Surrogate-model predictions

film of V2AlC (0001) on Ni2B (101)
functional: estimated r²SCAN+rVV10
work of separation per unit area: 5.51 J/m^2

film of Zr (10-11) on FeAs2 (010)
functional: estimated r²SCAN+rVV10
remark: this method failed a lab check: work of separation
work of separation per unit area: 3.46 J/m^2

R-3m RbHoS2(0001) on Immm K2PtS2(011)
functional: estimated r²SCAN+rVV10
work of separation per unit area: 0.51 J/m^2

F-43m AgI(100) on Fm-3m K2PtCl6(100)
functional: estimated r²SCAN+rVV10
work of separation per unit area: 0.29 J/m^2